Within ML-r²SCAN+rVV10, double-layer CuTe₂I (remark: this method failed a lab check) is found to have a W_sep of 0.301 J/m^2.